These calculated values have been blurred a little, so none is exact

At the approximate HSE06 level, the first-neighbour pair formed by the B-on-Mg substitution and the V_Mg defect in periclase (MgO) shows a pair binding energy (B_Mg(+1) + v_Mg(+1) → B_Mg–v_Mg(+2)) of 0.65 eV. At the approximate HSE06 level, Be on Si's site next to O on C's site in 4H-SiC shows an association energy for Be_Si(-2) + O_C(+2) → Be_Si–O_C(0) of 3.45 eV. At the approximate HSE06 level, Li on the Ga sublattice and substitutional Zn on the Ga site side by side in beta-Ga2O3 shows a binding energy (attraction positive) for Li_Ga(0) + Zn_Ga(-1) → Li_Ga–Zn_Ga(-1) of 0.28 eV. According to approximate HSE06, N on O's site next to Zn on Sn's site in rutile SnO2 [P42/mnm] has a binding energy of the +2 complex of 5.15 eV. According to approximate HSE06, Si at an In site beside substitutional Hf on the In sublattice in bixbyite In2O3 [Ia-3] has a binding energy at E_F = the conduction band's bottom of -0.09 eV. At the approximate HSE06 level, Sn substituting for Ge and a single Sb atom replacing Si side by side in zinc-blende SiGe [F-43m] (an ordered alloy) (remark: Sn_Ge(0) can rearrange into a lower defect) shows a binding energy (positive if they attract) (Sb_Si(+1) + Sn_Ge(0) → Sb_Si–Sn_Ge(+1)) of 0.04 eV. According to approximate HSE06, W on the In sublattice paired with the H_i defect at nearest-neighbour distance in InGaZnO4 [P2/m] (an ordered alloy) (remark: W_In–H_i(+4) may not be converged; W_In(+3) may not be converged) has an energy gain upon W_In(+3) + H_i(+1) → W_In–H_i(+4) of -0.88 eV. At the approximate HSE06 level, Ge in place of one Si atom next to Hf substituting for Si in β-Si3N4 shows a fixed-charge binding energy for Ge_Si(0) + Hf_Si(0) → Ge_Si–Hf_Si(0) of 0.03 eV.